# Output of a DFT surrogate for possibly hypothetical materials

formula & symmetry & theory & static dielectric constant \\
\hline
orthorhombic Li2SiSn2SeO10 & Pnna, #52 & ML-DFT-r2SCAN & 11 \\
MnScO3 & P63/mmc & ML-r²SCAN+U and PBEsol+U & 30 \\
monoclinic HfCo4Sn2O10 & P21, #4 & ML-r²SCAN+U and HSE06 & 13 \\
CsRb3Sr2U2Se8 & Cm & ML-r²SCAN and r²SCAN+rVV10 & 11 \\
hexagonal K6PbSe4 & P63mc, #186 & ML-r²SCAN+rVV10 & 8 \\
trigonal La2SeS2 & P-3m1, #164 & ML-DFT-r2SCAN & 17 \\
MgWO4 & C2/m & ML-r²SCAN0 & 7 \\
triclinic La2Mg9Nb3N13 & P-1, #2 & ML-DFT-r2SCAN & 18 \\
Tb3FeO6 & Cmc21 & ML-r²SCAN0 & 13 \\
orthorhombic Mn2VO5 & Pnma, #62 & ML-r²SCAN+U, with HSE06's ε∞ & 13 \\
BaScSe2Br & P4/mmm & ML-DFT-r2SCAN & 33 \\
triclinic Mg2LaTaO6 & P1, #1 & ML-DFT-r2SCAN & 23 \\
rhombohedral MgMn(BO3)2 & R-3, #148 & ML-r²SCAN+U and HSE06 & 9 \\
BaSnTa2O8 & C2/m & ML-DFT-r2SCAN & 12 \\
MgFe2SbO6 & P1 & ML-r²SCAN and HSE06 & 14 \\
orthorhombic RbNd2LiS4 & Cmcm, #63 & ML-DFT-r2SCAN & 13 \\
B3CuO6 & P-1 & ML-DFT-HSE06 & 6.3 \\
orthorhombic Rb3TlPtO5 & P2221, #17 & ML-PBEsol+U & 12 \\
tetragonal SrLiTeH & P4/nmm, #129 & ML-DFT-r2SCAN & 11 \\
Nd2Ge2O7 & Fd-3m & ML-r²SCAN and HSE06 & 18 \\
monoclinic CsBa2(N3)5 & Cm, #8 & ML-DFT-r2SCAN & 8 \\
monoclinic MgHfTa2O8 & C2/c, #15 & ML-DFT-HSE06 & 18 \\
orthorhombic BaLaCuS3 & Cmcm, #63 & ML-DFT-r2SCAN & 15 \\
tetragonal K2CdSiSe4 & I-42m, #121 & ML-r²SCAN and r²SCAN+rVV10 & 8 \\